Q: What does ML-r²SCAN give for Hf$_{2}$Pd$_{9}$In in P4/mmm?
A: The interband ε2 (3 eV) is 18.7.

Task: estimate the ML-r²SCAN result for Pt$_{3}$Pd$_{4}$Zn$_{4}$ in I$\bar{4}$3m.
Answer: interband ε2 (3 eV) 10.0

Task: estimate the ML-r²SCAN result for SrCu$_{2}$GaSi in Imm2.
Answer: interband ε2 (3 eV) 12.1

Q: What does ML-r²SCAN give for Sc$_{4}$SnS$_{3}$ in I4/mmm?
A: The interband ε2 (3 eV) is 8.2.

Task: estimate the ML-r²SCAN result for Hf$_{2}$Ni$_{3}$ in P4/m.
Answer: interband ε2 (3 eV) 16.4

Task: estimate the ML-r²SCAN result for barium monosilicide in P$\bar{1}$.
Answer: interband ε2 (3 eV) 12.4

Task: estimate the ML-r²SCAN result for La3Pt2Au9 in Immm.
Answer: interband ε2 (3 eV) 11.4

Task: estimate the ML-r²SCAN result for Y$_{2}$Sc$_{3}$Si$_{3}$GeAs$_{6}$ in I4/mmm.
Answer: interband ε2 (3 eV) 15.7

Task: estimate the ML-r²SCAN result for Mg$_{4}$Ag$_{15}$Y in P4/mmm.
Answer: interband ε2 (3 eV) 4.52

Task: estimate the ML-r²SCAN result for HfFe2Al4 in I4/mmm.
Answer: interband ε2 (3 eV) 14.8

Task: estimate the ML-r²SCAN result for NSrAg in I4mm.
Answer: interband ε2 (3 eV) 5.95

Q: What does ML-r²SCAN give for Ca$_{3}$TiPt$_{8}$ in R3m?
A: The interband ε2 (3 eV) is 12.6.

Task: estimate the ML-r²SCAN result for Ca5Si6Ge4Pd5Ru5 in I-4m2.
Answer: interband ε2 (3 eV) 10.9

Task: estimate the ML-r²SCAN result for TiNi$_{2}$Zn in P4/nmm.
Answer: interband ε2 (3 eV) 20.4

Task: estimate the ML-r²SCAN result for Au$_{3}$ZnAs$_{2}$ in P$\bar{3}$.
Answer: interband ε2 (3 eV) 14.8

Q: What does ML-r²SCAN give for ZnAl in P4/nmm?
A: The interband ε2 (3 eV) is 10.7.

Q: What does ML-r²SCAN give for MgY$_{3}$S$_{4}$ in I4/mmm?
A: The interband ε2 (3 eV) is 1.10.

Task: estimate the ML-r²SCAN result for Y$_{2}$MnSi$_{2}$ in Immm.
Answer: interband ε2 (3 eV) 12.3

Task: estimate the ML-r²SCAN result for Ni$_{3}$Ag in P6$_{3}$/mmc.
Answer: interband ε2 (3 eV) 8.9

Q: What does ML-r²SCAN give for In$_{8}$GaZn$_{2}$ in Immm?
A: The interband ε2 (3 eV) is 5.29.

Task: estimate the ML-r²SCAN result for VPdAs in P$\bar{6}$2m.
Answer: interband ε2 (3 eV) 14.7

Q: What does ML-r²SCAN give for Pt$_{4}$BiSb in F$\bar{4}$3m?
A: The interband ε2 (3 eV) is 19.8.

Q: What does ML-r²SCAN give for Hf$_{5}$MgSc$_{3}$Ga$_{4}$Ir$_{8}$ in P$\bar{3}$1m?
A: The interband ε2 (3 eV) is 16.7.

Q: What does ML-r²SCAN give for Sr$_{6}$La$_{4}$Ag$_{5}$Au$_{30}$ in C2?
A: The interband ε2 (3 eV) is 7.79.